Neural-network predictions for known or invented materials.

| Compound | Space group | Case | Theory | Remark | Result |
|---|---|---|---|---|---|
| bcc chromium metal | - | dilute Mg dopant | ML-r²SCAN | - | ΔH_sol (elemental solute reference) 1.3 eV |
| amorphous SnTiOx (Sn:Ti = 86:14) | - | - | ML-r²SCAN | a learned potential made the glass | total dielectric constant (electronic + ionic) 16 |
| trigonal SnZnPN | P3m1 | - | ML-r2SCANh | - | static dielectric constant 14 |
| monolayer SnO supported on Cu(100) | - | - | ML-r2SCAN+rVV10 with HSE06 band edges | this method failed a lab check | Schottky barrier to the conduction band 1.6 eV |